tetragonal spinel MnV₂O₄ in #88 / ML-r2SCAN+U and HSE06 / electronic contribution to the dielectric constant 4.7
NaMnP in #129 / ML-r2SCAN and HSE06 / electronic contribution to the dielectric constant 7.3
Ag₁₆Al₁₅SbSe₂₄S₈ in #1 / ML-r²SCAN / ε_∞ (r2SCAN) 6.2
Mg₃SeSb in #2 / ML-HSE / electronic contribution to the dielectric constant 9
IrTa3O9 in C2 / ML-r²SCAN / electronic contribution to the dielectric constant 6.3
SrYMnSnCl₆ in #8 / ML-HSE / electronic contribution to the dielectric constant 3.5
Sn2HAsO4·6H2O in Cc / ML-r²SCAN / electronic contribution to the dielectric constant 2.7
B₂₂P₃SeS₃ in #164 / ML-r²SCAN / electronic contribution to the dielectric constant 6.1